| Compound | Space group | Case | Theory | Remark | Result |
|---|---|---|---|---|---|
| junction between ZnₓCd₁₋ₓSe (x = 0.5) and In₀.₈₁₂₅Ga₀.₁₈₇₅As₀.₈₁₂₅P₀.₁₈₇₅ (substrate: AlSb(110)) | - | - | ML-HSE06+SOC | this method failed a lab check | valence band step from In₀.₈₁₂₅Ga₀.₁₈₇₅As₀.₈₁₂₅P₀.₁₈₇₅ to Zn₀.₅Cd₀.₅Se -0.73 eV |
| amorphous Ag₇₂Ge₈Sb₂₀ | - | - | ML-r2SCAN+rVV10 | a learned potential made the glass | per-atom formation energy 0.14 eV per atom |
| NiCo₂Sn₂ | Pmmn | - | ML-hybrid DFT (HSE06) | - | predicted band-gap energy 0.00 eV |
| Ba₃BiSnO₄ | P1 | (010) surface plane, from the bulk band edges | ML-DFT (r2SCAN) | - | E_vac − E_VBM 2.62 eV |